Estimates for ideal, clean interfaces

| Formula | Functional | Remark | Work of separation [J m-2] |
|---|---|---|---|
| tetragonal CoPt (100)/cubic lanthanum hafnate (110) interface | ML-predicted r2SCAN+rVV10 | this method failed a lab check: work of separation | 1.27 |
| cubic zinc aluminate (110)/perovskite neodymium scandate (100) interface | ML-predicted r2SCAN+rVV10 | - | 3 |
| tetragonal pentatantalum trisilicide (211)/hexagonal titanium (0001) interface | ML-predicted r2SCAN+rVV10 | - | 4.53 |
| orthorhombic chrome carbide (001)/orthorhombic indium monosulfide (100) interface | ML-predicted r2SCAN+rVV10 | this method failed a lab check: work of separation | 2.24 |
| C40 niobium digermanide (10-11)/C15 MgCu2 (100) interface | ML-predicted r2SCAN+rVV10 | - | 2.63 |
| tetragonal CoPt (001)/orthorhombic YGe3 (010) interface | ML-predicted r2SCAN+rVV10 | - | 4.01 |
| orthorhombic zirconium pentatelluride (010)/hexagonal Ti2GaC (0001) interface | ML-predicted r2SCAN+rVV10 | - | 2.41 |
| cubic MgAu (110)/cubic scandium trialuminide (110) interface | ML-predicted r2SCAN+rVV10 | - | 1.98 |
| P63/mmc TiSe(10-10) on Cmc21 Ca3Ti2O7(100) | ML-predicted r2SCAN+rVV10 | this method failed a lab check: work of separation | 0.32 |
| Im-3m Cs(111) on R-3m KLuS2(10-14) | ML-predicted r2SCAN+rVV10 | this method failed a lab check: work of separation | 0.25 |
| tetragonal potassium uranate (001)/β-Ba2TiO4 (10-1) interface | ML-predicted r2SCAN+rVV10 | - | 0.52 |
| trigonal CaMg2As2 (0001)/rhombohedral cadmium chloride (0001) interface | ML-predicted r2SCAN+rVV10 | - | 0.25 |